Estimated by a model fitted to DFT

When Ta2Se(001) (P4/nmm) on a HgCdO2(100) (C2/m) substrate is calculated with surrogate r2SCAN+rVV10 (remark: this method failed a lab check: work of separation), the ideal work of separation (W_sep) is 0.6 J/m². When CoPt(100) (P4/mmm) on a BaGeF6(01-12) (R-3m) substrate is calculated with surrogate r2SCAN+rVV10 (remark: this method failed a lab check: work of separation), the ideal work of separation (W_sep) is 0.6 J/m². When Pbcn V2C(010) on Fm-3m Ag(100) is calculated with surrogate r2SCAN+rVV10, the ideal work of separation (W_sep) is 2.4 J/m². We ran surrogate r2SCAN+rVV10 on Zn(0001)/KCl(001) (remark: this method failed a lab check: a work of adhesion's change between two substrates) and found that its separation work is 0.3 J/m². We ran surrogate r2SCAN+rVV10 on TiB2(0001) (P6/mmm) on a MgB7(001) (Imma) substrate (remark: this method failed a lab check: work of separation) and found that its ideal work of separation (W_sep) is 4.4 J/m². We ran surrogate r2SCAN+rVV10 on Ni2Ge(001) (Pnma) on a ZrTe(10-10) (P-6m2) substrate and found that its ideal work of separation (W_sep) is 1.6 J/m². When Mo5Si3(100) (I4/mcm) on a SmRh(100) (Pm-3m) substrate is calculated with surrogate r2SCAN+rVV10, the ideal work of separation (W_sep) is 4.5 J/m². When B13C2(01-15) (R-3m) on a NdHg(111) (Pm-3m) substrate is calculated with surrogate r2SCAN+rVV10, the ideal work of separation (W_sep) is 3 J/m². When ZrH2(101) (I4/mmm) on a MgTiO3(0001) (R-3) substrate is calculated with surrogate r2SCAN+rVV10 (remark: this method failed a lab check: work of separation), the ideal work of separation (W_sep) is 0.8 J/m². When YbPd(111) (Pm-3m) on an Al2O3(0001) (R-3c) substrate is calculated with surrogate r2SCAN+rVV10 (remark: this method failed a lab check: work of separation), the ideal work of separation (W_sep) is 2.5 J/m². When YCuS2(001) (Pnma) on a Sr2NBr(0001) (R-3m) substrate is calculated with surrogate r2SCAN+rVV10, the ideal work of separation (W_sep) is 0.9 J/m². We ran surrogate r2SCAN+rVV10 on P6/mmm TaB2(0001) on P-6m2 MoP(10-10) and found that its ideal work of separation (W_sep) is 4.6 J/m². We ran surrogate r2SCAN+rVV10 on PdGe(101) (Pnma) on a ScAuSn(110) (F-43m) substrate (remark: this method failed a lab check: work of separation) and found that its ideal work of separation (W_sep) is 2.2 J/m². When Pd13Te3(111) (Fd-3m) on a BaSi2O5(100) (Pnma) substrate is calculated with surrogate r2SCAN+rVV10 (remark: this method failed a lab check: work of separation), the ideal work of separation (W_sep) is 0.9 J/m². We ran surrogate r2SCAN+rVV10 on PtCoO2(0001) (R-3m) on a Ba3Nb2O8(0001) (R-3m) substrate (remark: this method failed a lab check: work of separation) and found that its ideal work of separation (W_sep) is 0.8 J/m². When Ba3P14(010) (P21/c) on a GdVO4(110) (I41/amd) substrate is calculated with surrogate r2SCAN+rVV10, the ideal work of separation (W_sep) is 0.7 J/m². When TaNi3(010) (Pmmn) on a Na(110) (Im-3m) substrate is calculated with surrogate r2SCAN+rVV10, the ideal work of separation (W_sep) is 1.7 J/m². We ran surrogate r2SCAN+rVV10 on TiTc(100) (Pm-3m) on a TiSe2(0001) (P-3m1) substrate and found that its ideal work of separation (W_sep) is 2.2 J/m². We ran surrogate r2SCAN+rVV10 on Pnma BiF3(100) on P-3m1 Ce2N2Se(01-11) and found that its ideal work of separation (W_sep) is 1 J/m². We ran surrogate r2SCAN+rVV10 on Cmcm ScGe(001) on P-3m1 AgScSe2(10-10) (remark: this method failed a lab check: work of separation) and found that its ideal work of separation (W_sep) is 1.2 J/m². When Cd(0001) on LaInO3(010) (orthorhombic perovskite structure) is calculated with surrogate r2SCAN+rVV10 (remark: this method failed a lab check: a work of adhesion's change between two substrates), the separation work is 1.8 J/m². We ran surrogate r2SCAN+rVV10 on WSi2(110) (I4/mmm) on an AlP(110) (F-43m) substrate (remark: this method failed a lab check: work of separation) and found that its ideal work of separation (W_sep) is 1.8 J/m². We ran surrogate r2SCAN+rVV10 on ScSi(111) (Cmcm) on a TaN(10-10) (P-62m) substrate and found that its ideal work of separation (W_sep) is 3.1 J/m². When I4/mcm Ni2B(110) on P6/mmm YSi2(11-20) is calculated with surrogate r2SCAN+rVV10, the ideal work of separation (W_sep) is 4.2 J/m².